Properties predicted by machine learning:

[ML-r2SCAN+rVV10 with HSE06 band edges] Fd-3m Mg2GeO4(110) on Fm-3m Mg2Ge(111): VBO (film relative to the substrate) = -4.04 eV
[ML-r2SCAN+rVV10 with HSE06 band edges] cubic CdTe(110)/tetragonal CuInSe2(101) interface: VBO (film relative to the substrate) = -0.09 eV
[ML-r2SCAN+rVV10 with HSE06 band edges] chalcopyrite MgGeP2(001)/β-Ba2TiO4(001) interface: VBO (film relative to the substrate) = 2.40 eV
[ML-r2SCAN+rVV10 with HSE06 band edges] Fm-3m SrF2(111) on P42/mnm MgF2(110): VBO (film relative to the substrate) = 0.59 eV
[ML-r2SCAN+rVV10 with HSE06 band edges] P4/nmm SrHCl(001) on Ama2 Sr2GeSe4(100): VBO (film relative to the substrate) = -1.29 eV
[ML-r2SCAN+rVV10 with HSE06 band edges] cubic GaAs(110)/cubic FeS2(100) interface: VBO (film relative to the substrate) = 1.26 eV
[ML-r2SCAN+rVV10 with HSE06 band edges] tetragonal SrS2(001)/tetragonal CdGeAs2(100) interface: VBO (film relative to the substrate) = -0.18 eV
[ML-r2SCAN+rVV10 with HSE06 band edges] Fd-3m ZnRh2O4(110) on Fm-3m CaSe(100): VBO (film relative to the substrate) = -0.41 eV
[ML-r2SCAN+rVV10 with HSE06 band edges] rhombohedral Ga2O3(01-12)/tetragonal ZnGa2S4(100) interface: VBO (film relative to the substrate) = -1.07 eV
[ML-r2SCAN+rVV10 with HSE06 band edges] Fm-3m RbF(100) on I4mm BaSrTi2O6(100) [perovskite (110)]: VBO (film relative to the substrate) = -2.74 eV
[ML-r2SCAN+rVV10 with HSE06 band edges] orthorhombic SiS2(100)/orthorhombic MoO3(100) interface: VBO (film relative to the substrate) = 2.20 eV
[ML-r2SCAN+rVV10 with HSE06 band edges] zinc-blende ZnTe(110)/tetragonal BaWO4(001) interface: VBO (film relative to the substrate) = 3.42 eV
[ML-r2SCAN+rVV10 with HSE06 band edges] pyrochlore Gd2Ti2O7(100)/cubic SrZrO3(110) interface (remark: 4f levels left out): VBO (film relative to the substrate) = -0.56 eV
[ML-r2SCAN+rVV10 with HSE06 band edges] Fm-3m K2Te(110) on Cmcm Sr2Ta2O7(010): VBO (film relative to the substrate) = 2.73 eV
[ML-r2SCAN+rVV10 with HSE06 band edges] orthorhombic Ag5SbS4(010)/cubic SnF3(100) interface: VBO (film relative to the substrate) = 1.68 eV
[ML-r2SCAN+rVV10 with HSE06 band edges] skutterudite CoSb3(110)/tetragonal InGaSb2(100) [zincblende (110)] interface: VBO (film relative to the substrate) = 0.02 eV
[ML-r2SCAN+rVV10 with HSE06 band edges] antiperovskite K3OI(110)/cubic CdF2(110) interface: VBO (film relative to the substrate) = 4.24 eV
[ML-r2SCAN+rVV10 with HSE06 band edges] orthorhombic SnS(100)/sulvanite-type Cu3VSe4(100) interface, fit 2: VBO (film relative to the substrate) = 0.24 eV
[ML-r2SCAN+rVV10 with HSE06 band edges] hexagonal SrP(10-10)/cubic MgSe(100) interface, fit 2: VBO (film relative to the substrate) = 1.46 eV
[ML-r2SCAN+rVV10 with HSE06 band edges] double perovskite Ca3WO6(10-1)/orthorhombic GeS(100) interface: VBO (film relative to the substrate) = -3.00 eV
[ML-r2SCAN+rVV10 with HSE06 band edges] tetragonal LaCuOSe(100)/tetragonal MgF2(100) interface: VBO (film relative to the substrate) = 6.44 eV
[ML-r2SCAN+rVV10 with HSE06 band edges] I41/amd TbAsO4(100) on Pnma PtS(100) (remark: 4f levels left out): VBO (film relative to the substrate) = -3.47 eV
[ML-r2SCAN+rVV10 with HSE06 band edges] Fm-3m Li3Sb(111) on Fm-3m HfO2(111): VBO (film relative to the substrate) = 4.76 eV
[ML-r2SCAN+rVV10 with HSE06 band edges] C2/c SrAl4O7(110) on Fd-3m MgAl2O4(111), fit 3: VBO (film relative to the substrate) = 0.02 eV